Estimated by a model fitted to DFT

| crystal | method | work of separation [J/m²] |
|---|---|---|
| SrCeN$_{2}$(10$\bar{1}$4)/BaO$_{2}$(001) interface | estimated r²SCAN+rVV10 | 1.42 |